Estimated by a model fitted to DFT

## β-Si3N4 (space group P63/m), nearest-neighbor pair of a Zr_Si substitution and Mn on the Si site
surrogate HSE06 results
Fermi-level-dependent binding energy at mid-gap: 0.35 eV

## bulk 2H-MoS2, Ti_Mo-O_i pair
ML-HSE06 results
binding energy with pair and constituents neutral: 0.45 eV

## ZrO2 (space group P42/nmc), interstitial Mo diffusion, tetragonal, charge +6
ML-estimated HSE06 results
migration barrier: 3.17 eV

## alpha-Al2O3 (space group R-3c), Fe replacing an Al atom paired with Sr at an Al site
ML-predicted HSE06 results
remark: shallow levels aren't counted
E(-2/-3) − E_VBM: 7.86 eV